Estimated by a model fitted to DFT

monoclinic HfO<sub>2</sub> in P2<sub>1</sub>/c, defect pair of substitutional Lu on the Hf site and substitutional Li on the Hf site by surrogate DFT-HSE06 (remark: shallow levels aren't counted) -> (0/−) thermodynamic transition level above the valence band edge 1.06 eV